Machine-learning estimates, not calculations

With surrogate DFT-HSE06, we obtain for the complex formed by a calcium dopant on a hafnium site and a nitrogen interstitial in m-HfO2 (remark: shallow levels aren't counted) a transition level above valence band (+1/0) of 1.61 eV.
Calculations on As on C's site next to Co on C's site in 3C-SiC (F-43m) with ML-DFT-HSE06 (remark: shallow levels aren't counted) yield a transition level above valence band (+1/0) of 1.38 eV.